# Output of a DFT surrogate for known or invented materials (not simulated directly)

junction between β-AlGaO3 and β-(AlxIn1−x)2O3 (x = 0.75), pseudomorphic on β-Ga2O3(−201); an ML model of a dielectric-dependent hybrid+SOC (remark: this method failed a lab check); CBM of the second layer relative to the first layer 0.17 eV
Ca0.5Pb0.5Zr0.25Hf0.75O3/Sr0.5Ca0.5TiO3 on KNbO3(001); an ML model of a dielectric-dependent hybrid+SOC (remark: this method failed a lab check); CBM of the second layer relative to the first layer -1.72 eV